Rough figures, taken from calculations and perturbed at random.

The value we adopt for the approximate r²SCAN (+3/+2) thermodynamic transition level above the valence band edge of the V_O-V_O complex in MgO (Fm-3m, cubic) is 1.61 eV.
If approximate PBE0 is used for the Sc_Hf-Sc_Hf complex in monoclinic HfO2, the resulting (0/-2) thermodynamic transition level above the valence band edge is 1.4 eV.
The approximate HSE06 result for the (+2/0) thermodynamic transition level above the valence band edge of the H_i-Cl_S complex in zinc blende ZnS (remark: Cl_S–H_i(+2) is lower with its parts further apart) is 1.61 eV.
The (-4/-5) thermodynamic transition level above the valence band edge for the W_Hf-La_Hf complex in ordered Hf0.5Zr0.5O2 (Pc, monoclinic, long-range-ordered alloy) (remark: some electrons of La_Hf–W_Hf(-4) may be the host's own; some electrons of La_Hf–W_Hf(-5) may be the host's own; La_Hf–W_Hf(-5) may not be converged), according to approximate r²SCAN, is about 4.28 eV.
For reference, the approximate r²SCAN (-1/-2) thermodynamic transition level above the valence band edge for Be on Si's site in 3C-SiC (F-43m) is 1.00 eV.
In approximate HSE06, the (-2/-3) thermodynamic transition level above the valence band edge associated with the V_N-B_N complex in h-BN (remark: B_N–v_N(-2) has rearranged away from the named sites; B_N–v_N(-3) has rearranged away from the named sites; B_N–v_N(-3) may not be converged; at or just beyond a band edge in HSE06) is 5.9 eV.
The approximate r²SCAN number for the (-2/-3) thermodynamic transition level above the valence band edge of Nb on W's site next to a vacancy of W in 2H-WS2 (P63/mmc) (remark: Nb_W–v_W(-3) may not be converged) is about 0.85 eV.
The (+2/+1) thermodynamic transition level above the valence band edge for F on O's site next to Nb on Zr's site in monoclinic ZrO2 (P21/c), according to approximate PBE0, is 4.20 eV.
Estimated (+3/+1) thermodynamic transition level above the valence band edge for the V_O-As_Ge complex in tetragonal GeO2 (approximate PBE0): about 1.88 eV.
With the approximate PBE0 functional, the (+2/+1) thermodynamic transition level above the valence band edge for the Li_i-Mg_Si complex in alpha-quartz SiO2 (remark: the host may rearrange around Mg_Si–Li_i(+2)) works out to 0.8 eV.
The approximate HSE06 functional places the (+3/+1) thermodynamic transition level above the valence band edge for the H_i-V_O complex in wurtzite ZnO (P6_3mc, hexagonal) (remark: the atom fills the vacancy) at 0.83 eV.
Approximate r²SCAN predicts the (-2/-4) thermodynamic transition level above the valence band edge for the W_Hf-Al_Hf complex in ordered Hf0.5Zr0.5O2 (Pc, monoclinic, long-range-ordered alloy) (remark: some electrons of Al_Hf–W_Hf(-4) may be the host's own; Al_Hf–W_Hf(-4) may not be converged) to be 4.19 eV.
For V_O in baddeleyite (ZrO2), we find the approximate HSE06 (+2/+1) thermodynamic transition level above the valence band edge to be about 4.0 eV.
